Machine-learning estimates, not calculations

Q: What does estimated r²SCAN+rVV10 give for the columbite-type CaNb2O6(010)/wurtzite-derived Zn2PN3(100) interface?
A: The work of separation is 1.58 J/m².

Q: What does estimated r²SCAN+rVV10 give for the cubic LuRh2(111)/inverse perovskite Ti3InN(111) interface?
A: The work of separation is 4.95 J/m².

Q: What does estimated r²SCAN+rVV10 give for the Ta(110)/M′-fergusonite-type YTaO4(−111) interface (remark: this method failed a lab check: a work of adhesion's change between two substrates)?
A: The work of separation is 1.97 J/m².

Q: What does estimated r²SCAN+rVV10 give for Sr(111) on IrO2(101) (rutile structure) (remark: this method has passed no lab check, and failed one on pairs that react)?
A: The work of separation is 3.16 J/m².

Task: estimate the estimated r²SCAN+rVV10 result for the Ta(110)/SiO2(100) (rutile type) interface (remark: this method failed a lab check: a work of adhesion's change between two substrates).
Answer: work of separation 1.37 J/m²

Q: What does estimated r²SCAN+rVV10 give for the cubic ZnS(100)/NaCl-type TbN(100) interface?
A: The work of separation is 1.11 J/m².

Task: estimate the estimated r²SCAN+rVV10 result for Fm-3m La(111) on P63/mmc Hf2S(0001).
Answer: work of separation 2.68 J/m²

Q: What does estimated r²SCAN+rVV10 give for the MgCu2-type ZrW2(110)/tetragonal Cu2ZnGeS4(110) interface (remark: this method failed a lab check: work of separation)?
A: The work of separation is 3.18 J/m².

Task: estimate the estimated r²SCAN+rVV10 result for the Cd(0001)/Fe2P-type Pd2Si(10−11) interface (remark: this method has passed no lab check, and failed one on pairs that react).
Answer: work of separation 1.95 J/m²

Q: What does estimated r²SCAN+rVV10 give for the trigonal BaMg2As2(10-11)/NaCl-type NaI(100) interface?
A: The work of separation is 0.42 J/m².

Q: What does estimated r²SCAN+rVV10 give for the bcc Cr(100)/tetragonal Bi2O2Se(101) interface (remark: this method failed a lab check: work of separation)?
A: The work of separation is 2.29 J/m².

Q: What does estimated r²SCAN+rVV10 give for the cubic VH2(111)/cubic RuAl(100) interface?
A: The work of separation is 4.39 J/m².

Q: What does estimated r²SCAN+rVV10 give for the trigonal Sb2Te(0001)/hexagonal Be(10-10) interface?
A: The work of separation is 0.94 J/m².

Task: estimate the estimated r²SCAN+rVV10 result for Ru(0001) on RhSi(001) (FeSi structure) (remark: this method has passed no lab check, and failed one on pairs that react).
Answer: work of separation 4.17 J/m²

Q: What does estimated r²SCAN+rVV10 give for the orthorhombic Sr2PdO3(001)/monoclinic Zn3Mo2O9(001) interface?
A: The work of separation is 1.37 J/m².

Task: estimate the estimated r²SCAN+rVV10 result for the orthorhombic Ni3B(010)/face-centered cubic Pd(111) interface.
Answer: work of separation 4.17 J/m²

Q: What does estimated r²SCAN+rVV10 give for the cubic Ge(110)/cubic BaZrO3(100) interface?
A: The work of separation is 0.73 J/m².

Q: What does estimated r²SCAN+rVV10 give for the α-Co2Si(101)/trirutile ZnSb2O6(101) interface (remark: this method failed a lab check: work of separation)?
A: The work of separation is 1.98 J/m².

Task: estimate the estimated r²SCAN+rVV10 result for the anti-ThCr2Si2-type Gd2BiO2(001)/monoclinic CoGe(100) interface.
Answer: work of separation 2.62 J/m²

Task: estimate the estimated r²SCAN+rVV10 result for Pm-3m NdCd(110) on Fd-3m TiW(110) [bcc (110)].
Answer: work of separation 2.78 J/m²

Task: estimate the estimated r²SCAN+rVV10 result for the rhombohedral LaCuO2(01-12)/rhombohedral MgCN2(01-12) interface.
Answer: work of separation 0.68 J/m²

Q: What does estimated r²SCAN+rVV10 give for Fm-3m CrN(100) on C2/c Li3TaO4(001)?
A: The work of separation is 3.03 J/m².

Q: What does estimated r²SCAN+rVV10 give for the β-Ta2N(10-10)/cubic SrO(100) interface (remark: this method failed a lab check: work of separation)?
A: The work of separation is 2.79 J/m².

Task: estimate the estimated r²SCAN+rVV10 result for the wurtzite-stannite Cu2MgSiS4(010)/cubic CdSe(110) interface.
Answer: work of separation 0.55 J/m²

Q: What does estimated r²SCAN+rVV10 give for the Cd(0001)/TiO2(110) (brookite type) interface (remark: this method failed a lab check: a work of adhesion's change between two substrates)?
A: The work of separation is 0.55 J/m².

Task: estimate the estimated r²SCAN+rVV10 result for F-43m CdSe(100) on P4/nmm ThOTe(001).
Answer: work of separation 0.43 J/m²

Task: estimate the estimated r²SCAN+rVV10 result for the trigonal HfS2(0001)/zircon-type YVO4(100) interface.
Answer: work of separation 0.34 J/m²

Task: estimate the estimated r²SCAN+rVV10 result for the hexagonal MoP(10-10)/orthorhombic YF3(010) interface (remark: this method failed a lab check: work of separation).
Answer: work of separation 0.31 J/m²

Q: What does estimated r²SCAN+rVV10 give for the tetragonal AlInAs2(100) [zincblende (110)]/orthorhombic Si2CN4(100) interface?
A: The work of separation is 1.16 J/m².

Task: estimate the estimated r²SCAN+rVV10 result for the cubic V3Sb(110)/body-centered cubic V(100) interface.
Answer: work of separation 5.15 J/m²

Q: What does estimated r²SCAN+rVV10 give for the cubic LuMg(100)/cubic HfB12(100) interface?
A: The work of separation is 4.55 J/m².

Q: What does estimated r²SCAN+rVV10 give for Im-3m Nb(110) on Pnma Fe3C(110)?
A: The work of separation is 4.37 J/m².